crystal  method  remark  work of separation [J/m²]
stack of two Bi$_4$Te$_3$Se$_3$ monolayers  ML-r2SCAN+rVV10  this method failed a lab check  0.292
stack of two Zr$_5$As$_2$Se$_4$ monolayers  ML-r2SCAN+rVV10  this method failed a lab check  0.382
bilayer SnCrHO3  ML-r2SCAN+rVV10  this method failed a lab check  0.554
stack of two GeSb$_2$Te$_4$ monolayers  ML-r2SCAN+rVV10  this method failed a lab check  0.328
bilayer Cu2HfSe4  ML-r2SCAN+rVV10  this method failed a lab check  0.357
stack of two NbFeTe$_2$ monolayers  ML-r2SCAN+rVV10  this method failed a lab check  0.356
stack of two TaHf$_2$Te$_3$ monolayers  ML-r2SCAN+rVV10  this method failed a lab check  0.426
stack of two GeBi$_2$Se$_4$ monolayers  ML-r2SCAN+rVV10  this method failed a lab check  0.302
bilayer LuCl3  ML-r2SCAN+rVV10  this method failed a lab check  0.169
stack of two TiTe$_2$I$_2$ monolayers  ML-r2SCAN+rVV10  this method failed a lab check  0.236
stack of two Nb$_2$CuS$_4$ monolayers  ML-r2SCAN+rVV10  this method failed a lab check  0.404
stack of two TaIrTe$_4$ monolayers  ML-r2SCAN+rVV10  this method failed a lab check  0.353
stack of two HgCl$_2$(H$_2$O)$_2$ monolayers  ML-r2SCAN+rVV10  this method failed a lab check  0.432
stack of two MgMoTeO$_6$ monolayers  ML-r2SCAN+rVV10  this method failed a lab check  0.513
stack of two ZnIn$_2$Te$_4$ monolayers  ML-r2SCAN+rVV10  this method failed a lab check  0.282
stack of two Bi$_2$Se$_3$ monolayers  ML-r2SCAN+rVV10  this method failed a lab check  0.287